Estimates for ideal, clean interfaces

Formula, Theory, Remark, W_sep [J m⁻²]
Pm-3m FeRh(100) on Pnma Pt2Ge3(100), ML-predicted r2SCAN+rVV10, -, 3.5
I4/mcm Ta2B(211) on Im-3m Mo(110), ML-predicted r2SCAN+rVV10, -, 5.3
Fm-3m NaF(100) on P4/nmm LaCuOS(001), ML-predicted r2SCAN+rVV10, -, 0.5
P63/mmc Ti2GaN(10-11) on F-43m ZrCoBi(100), ML-predicted r2SCAN+rVV10, this method failed a lab check: work of separation, 2.2